These calculated values have been blurred a little, so none is exact

Task: estimate the approximate HSE06 result for a complex of Mg substituting for Hf and a Si atom occupying a Hf site in monoclinic HfO2 [P21/c] (remark: the host may rearrange around Mg_Hf–Si_Hf(0)).
Answer: binding energy for all-neutral constituents 0.97 eV